Estimates for ideal, clean interfaces

surrogate r2SCAN+rVV10 predicts that hexagonal NbB2(10-11) on a rutile-type RuO2(110) substrate has an ideal work of separation of 2.6 J/m^2. surrogate r2SCAN+rVV10 gives face-centered cubic Al(110) on a rhombohedral GeSb2Te4(0001) substrate (remark: this method failed a lab check: work of separation) an ideal work of separation of 0.6 J/m^2. surrogate r2SCAN+rVV10 gives orthorhombic KAuO2(010) on a B1 MgO(100) substrate an ideal work of separation of 0.2 J/m^2. surrogate r2SCAN+rVV10 predicts that P4/nmm ZrS(001) on F-43m SiC(100) (remark: this method failed a lab check: work of separation) has an ideal work of separation of 2.3 J/m^2. surrogate r2SCAN+rVV10 gives tetragonal CoGa3(111) on a rhombohedral GeSb2Te4(0001) substrate (remark: this method failed a lab check: work of separation) an ideal work of separation of 0.7 J/m^2. surrogate r2SCAN+rVV10 predicts that cubic Ir(110) on a rhombohedral Sr2NI(10-11) substrate (remark: this method failed a lab check: work of separation) has an ideal work of separation of 1.5 J/m^2. surrogate r2SCAN+rVV10 predicts that CsCl-type TbMg(100) on a cubic TmAu(100) substrate has an ideal work of separation of 2.8 J/m^2. surrogate r2SCAN+rVV10 predicts that orthorhombic Pt2Ge3(100) on a tetragonal MoSi2(110) substrate has an ideal work of separation of 3 J/m^2. surrogate r2SCAN+rVV10 gives chalcopyrite MgGeAs2(001) on a cubic Mg3NF3(100) substrate an ideal work of separation of 1 J/m^2. surrogate r2SCAN+rVV10 gives the Mo5Si3(101) (W5Si3 type)–Co(0001) interface (remark: this method has passed no lab check, and failed one on pairs that react) an ideal work of separation of 4.1 J/m^2. surrogate r2SCAN+rVV10 predicts that cubic Xe(110) on an orthorhombic Zn2SnO4(100) [spinel (110)] substrate has an ideal work of separation of 0.3 J/m^2. surrogate r2SCAN+rVV10 predicts that tetragonal PbTiO3(100) on an orthorhombic ThSe2(100) substrate has an ideal work of separation of 0.5 J/m^2.